To the reader: each result here is what a machine-learned model estimates the named functional would give, not a calculation or measurement. Some random noise has been added.

In the case of the O_N–C_N pair in c-BN, the Eb for neutral defects (energy cost of separating the pair) from ML-estimated HSE is 4.1 eV.
In the case of Bi(0001) bonded to N-ended tungsten carbide-structured TaN(101̄2) with 12.7 Si atoms per square nanometre in between (remark: this method has passed no lab check, and failed one on pairs that react), the work of separation after relaxation from ML-estimated r²SCAN+rVV10 is 0.7 J m-2.
The ML-estimated HSE data give the pair binding energy for neutral pair from neutral constituents (energy released on pairing) for Cu on La's site next to interstitial O in hexagonal La2O3 (P-3m1) as -0.42 eV.
Method: ML-estimated r²SCAN; property: interface segregation energy (lowest-energy interface site minus semiconductor bulk site); structure: a single Nb interstitial at an interface site in the CuTe/Si(110) stack (remark: an idealized interface); value: about -2.52 eV.
With ML-estimated r²SCAN+rVV10, the separation energy per unit area (after relaxation, impurity kept on the side that minimizes the energy) for Cr(110) on Y₂O₃(110) with 7.6e14 atoms/cm² of Cr between them (remark: this method failed a lab check: a work of adhesion's change between two substrates) is about 2.1 J m-2.
The work of separation (relaxed separated slabs minus the joined interface, per unit area, with the impurity on its preferred side) for Ru(0001) on BiOCl(001) with 7.3 N atoms per square nanometre where the two meet (remark: not checked against measurements), according to ML-estimated r²SCAN, is about 0.0 J m-2.
For the minimum segregation energy (interface minus semiconductor interior, at the most favourable site) of Mg on the Ge sublattice at the junction of YRh₅ and Ge(111) (remark: an idealized interface), ML-estimated r²SCAN yields -2.0 eV.
Estimated pair binding energy for neutral defects (positive if bound) for a vacancy of F next to interstitial N in CaF2 (Fm-3m) (ML-estimated HSE): 5.52 eV.
